Ga2Cr3O12 (I222) by ML-r2SCAN+U => mh 9.0 m_0
Ir (111) coating on InTaO4 (−111) by ML-r2SCAN+rVV10 with HSE06 band edges => electron Schottky barrier 2.42 eV
orthorhombic Ni2Ge (001) covered by cubic CdF2 (110) by ML-r2SCAN+rVV10 (remark: this method failed a lab check) => work of separation W_sep 1.29 J/m^2
a-SnGeSe (atomic ratio Sn:Ge:Se = 22:17:61) by ML-r²SCAN (remark: a learned potential made the glass) => static dielectric constant ε0 19.1
orthorhombic SrZnSn2(001) (Cmcm, no. 63) by ML-r2SCAN+rVV10 => specific surface energy 0.66 J/m^2
Ti6TaRu7 (R-3) by ML-r²SCAN => Drude plasma frequency 4.13 eV
La2Mg3ScAlAg10 (P-6m2) by ML-r²SCAN => formation energy per atom -0.22 eV/atom
Hf3Cu3N (Fd-3m) by ML-r²SCAN => B0 171 GPa
monoclinic K2MnV2O7 (C2/c, no. 15) by ML-HSE => predicted VBM–CBM gap 3.29 eV
a-InSbPTe (atomic ratio In:Sb:P:Te = 17:13:23:47) by ML-r2SCAN+rVV10 (remark: a learned potential made the glass) => Young's modulus E 25.9 GPa
trigonal Ba2MgNbCu2 (P3, no. 143) by ML-r²SCAN => formation energy per atom 0.08 eV/atom
Co3Y on amorphous HfO2 by ML-r²SCAN (remark: a learned potential made the glass) => unrelaxed work of separation 3.07 J/m^2